Estimates from a network trained on simulations for materials that may not exist (not first-principles results).

Ga2CaSiN4(010) [Pc]; ML-r²SCAN+rVV10; ionisation energy: 4.4 eV
MgNiO2 [P4/mmm], (110) surface; ML-r2SCAN; ionisation energy: 4.7 eV
TeF6 [Im-3m], (211) surface; ML-r²SCAN+rVV10; ionisation energy: 10.3 eV
BiFe4ScO9(0001) [P312]; ML-r2SCAN; ionisation energy: 4.5 eV
tellurium disulfide(010) [P2/c]; ML-r2SCAN; ionisation energy: 5.7 eV
Ag2S3 [Fdd2], (100) surface; ML-r2SCAN; ionisation energy: 5.1 eV
Mo2SnBaO6(10-10) [P63/m]; ML-r2SCAN; ionisation energy: 3.9 eV
BiScLi2Te4(001) [P42/mmc]; ML-r²SCAN+rVV10; ionisation energy: 4.4 eV
Ac6AsP5(131) [C2/m]; ML-r2SCAN; ionisation energy: 3.7 eV
Ca3TiO5 [P21/m], (100) surface; ML-r2SCAN; ionisation energy: 4.6 eV
Gd4O4(BO3)Cl [P21/c], (100) surface; ML-r2SCAN; ionisation energy: 6.2 eV
tetragonal spinel iron chromite(112); ML-r²SCAN+U+rVV10; ionisation energy: 4.5 eV
Nb3BiAgLi11O16(010) [Cm]; ML-r2SCAN; ionisation energy: 5.3 eV
yttrium(III) telluride(10-2) [P21/m]; ML-r2SCAN; ionisation energy: 5.6 eV
DySnBr5(10-1) [P21]; ML-r2SCAN (remark: 4f levels left out); ionisation energy: 6.8 eV
GeYNb2O3N3(010) [Pm]; ML-r2SCAN; ionisation energy: 4.9 eV
MgGa2O4 [P21/c], (10-2) surface; ML-r2SCAN; ionisation energy: 6.6 eV
In2GaZnSiN5(100) [P21]; ML-r2SCAN; ionisation energy: 5.3 eV
RbGaI3 [P21/c], (101) surface; ML-r²SCAN+rVV10; ionisation energy: 5.8 eV
LiGaSnSiN4 [Pc], (010) surface; ML-r2SCAN; ionisation energy: 5.2 eV
CaBeSi2S6 [I4/mcm], (001) surface; ML-r²SCAN+rVV10; ionisation energy: 6.3 eV
Al6Ba4O12S(110) [I-43m]; ML-r2SCAN; ionisation energy: 3.8 eV
LiGe3SbTe5(11-20) [R3m]; ML-r2SCAN; ionisation energy: 4.9 eV
CaPbCo2O6 [C2/c], (110) surface; ML-r2SCAN; ionisation energy: 6.0 eV
Ga2HfO5 [P21/c], (10-2) surface; ML-r2SCAN; ionisation energy: 7.3 eV
BaSr2GaP3 [Cmce], (201) surface; ML-r²SCAN+rVV10; ionisation energy: 3.2 eV
WZr2Ba2O9(11-20) [R3m]; ML-r²SCAN+rVV10; ionisation energy: 6.4 eV
CsPbBr3 [R3m], (01-18) surface; ML-r²SCAN+rVV10; ionisation energy: 5.9 eV
Rb2Al2Sb2O7 [P-3m1], (10-12) surface; ML-r2SCAN; ionisation energy: 4.8 eV
Hf5Ga2Sc2O16(010) [Amm2]; ML-r2SCAN; ionisation energy: 7.3 eV
silver indium sulfide(22-1) [Cm]; ML-r2SCAN; ionisation energy: 5.9 eV
Al2Te2S(110) [C2221]; ML-r²SCAN+rVV10; ionisation energy: 6.0 eV